We used a machine-learned model to estimate what the named method would give for every value below; these are not calculations or measurements. Some random noise has been added.

As for Ni(111) on ZnAl2O4(001) (spinel structure) with C at 1/4 monolayer coverage between them (remark: not checked against measurements), the work of separation after relaxation with ML-estimated r2SCAN comes out at 1.1 J/m².
For a system consisting of vanadium on the Sc sublattice next to Mg substituting for Sc in Sc2O3, the ML-estimated HSE06 pair binding strength (energy by which the neutral pair lies below its separate neutral constituents) is about 4.9 eV.
The ML-estimated r2SCAN number for the interfacial segregation energy of an extra Sc atom between lattice sites at the K/Si(111) interface (remark: an idealized interface) is -1.4 eV.
System: Re at a site normally held by Zn adjacent to a single Ru atom replacing Zn in wurtzite ZnO; functional: ML-estimated HSE06; neutral-pair binding energy: 2.23 eV.
At the ML-estimated r2SCAN level, the best-site segregation energy for As occupying one Si site at the interface of SiGe(001) with an overlayer of amorphous HfO1.22N0.52 (remark: an idealized interface; a learned potential made the glass) is -0.4 eV.
At the ML-estimated r2SCAN+rVV10 level, the relaxed separation work for the interface between Cd(0001) and rock salt-type HfC(001) containing 12.1 atoms of O per square nanometre (remark: this method has passed no lab check, and failed one on pairs that react) is 1.9 J/m2.
For S on the As sublattice as a nearest neighbour of a single Mn interstitial in BAs (F-43m), the binding energy (energy released when two neutral defects form a neutral pair) at the ML-estimated HSE06 level of theory is 0.7 eV.
Modelling a single GaC3V defect in germanium with ML-estimated HSE06, one finds that the total neutral-cluster binding energy is 1.18 eV.
In this work, the dopant segregation energy (positive if the dopant prefers the semiconductor interior to every interface site) for an extra Pt atom between lattice sites at the interface of Si(110) with an overlayer of LaGe (remark: an idealized interface) at the ML-estimated r2SCAN level is about -2.34 eV.
ML-estimated HSE06 | an extra Zr atom between lattice sites as a nearest neighbour of the Zr_Sn substitutional defect in SnO | defect binding energy (pair and separate parts all uncharged, positive means bound) | -0.19 eV
